Machine-learning estimates, not calculations

[ML-predicted r2SCAN+rVV10] film of CuPd(110) on TaN-ended TaN(10−11) (tungsten carbide structure) (remark: this method has passed no lab check, and failed one on pairs that react): work of separation = 3.14 J/m²
[ML-predicted r2SCAN+rVV10] Ti2N(110) (P42/mnm)/CoF2(110) (P42/mnm) (remark: this method failed a lab check: work of separation): work of separation = 2.59 J/m²
[ML-predicted r2SCAN+rVV10] Pm-3m PrMg(100) on P6/mmm NdGa2(10-12): work of separation = 2.32 J/m²
[ML-predicted r2SCAN+rVV10] Ti2C(111) (Fd-3m)/LaB6(111) (Pm-3m): work of separation = 4.16 J/m²
[ML-predicted r2SCAN+rVV10] Fm-3m PrH2(110) on Fm-3m Fe3Si(100): work of separation = 2.5 J/m²
[ML-predicted r2SCAN+rVV10] Nb4O5(100) (P42/nmc)/ScB2(10-11) (P6/mmm): work of separation = 3.03 J/m²
[ML-predicted r2SCAN+rVV10] Fm-3m LaMg3(100) on P-4m2 Si3Ge(112) [diamond structure (110)] (remark: this method failed a lab check: work of separation): work of separation = 2.55 J/m²
[ML-predicted r2SCAN+rVV10] CuS(0001) (P63/mmc)/MoS2(0001) (P63/mmc) (remark: this method failed a lab check: work of separation): work of separation = 0.72 J/m²